A fitted model's guesses for real and hypothetical materials (not simulated directly):

Mn$_3$Al$_4$InRe$_3$SnF$_{24}$ in No. 149, at a temperature of 300 K by ML-r2SCAN+U => lattice thermal conductivity in 100 nm grains 0.92 W/(m K)
Li2Sb2(P2O7)3 in P63/m by ML-r²SCAN => hole mass (along c) 6.8 m_e
IrTiRh in No. 129 by ML-r²SCAN => Poisson ratio 0.318
ScInHfFe in No. 99 by ML-r²SCAN => spin polarisation at Fermi level 4 %
AgNiPd$_6$ in No. 123 by ML-r²SCAN => mean interband ε2 from 800 to 2500 nm 47.3
Dy$_8$TeP$_2$Se$_4$S in No. 123 by ML-r2SCAN+rVV10 => least unscreened plasma energy over polarisations 2.85 eV
Be$_2$Ti$_3$O$_8$ in No. 12, (110) face by ML-r²SCAN => estimated gap at face 2.61 eV
C$_{12}$H$_{12}$BIN$_8$Pb in No. 2 by ML-r2SCAN+rVV10 and r2SCAN => highest polar longitudinal frequency 3320 cm-1
PdCrTiO$_6$ in No. 102 by ML-r²SCAN => Debye temperature 628 K
Co6Pt5Ge in Immm by ML-r²SCAN => absorption of a small sphere in water (700 to 1350 nm) 3.89 μm²/μm³
CeVO$_4$F in No. 62 by ML-HSE06 => reflectance below the gap 0.122
Ba$_2$InUS$_6$ in No. 31 by ML-r2SCAN+rVV10 and r2SCAN => highest polar longitudinal frequency 381 cm-1
Ba$_4$Cr$_3$O$_7$(BO$_3$) in No. 38, at a temperature of 300 K by ML-r2SCAN+U => median speed (heat carriers) 2.75 km/s
Mg9V2O12 in C2/m by ML-r2SCAN+U => distance to the next valence band of its spin 0.021 eV
P3$_2$21 SiO$_2$ (01-11) with a R-3m NaHoS$_2$ (10-14) overlayer by ML-r2SCAN+rVV10 with HSE06 band edges (remark: 4f levels left out) => conduction offset (film less substrate) -2.04 eV
Zr$_2$Sc$_4$CuAg$_3$Rh$_2$ in No. 63 by ML-r²SCAN => states at Fermi level 0.69 per eV per atom